Formula	Symmetry	Method	Imaginary part of the interband dielectric function at 3 eV
Zn$_9$Si$_3$Ga$_2$	Immm	ML-r2SCAN meta-GGA	15.8
Li$_3$Tl	Fm-3m	ML-r2SCAN meta-GGA	3.64
Mg4Zr	P-6m2	ML-r2SCAN meta-GGA	9.4
Ru$_4$WGe$_3$	I4/mcm	ML-r2SCAN meta-GGA	22.6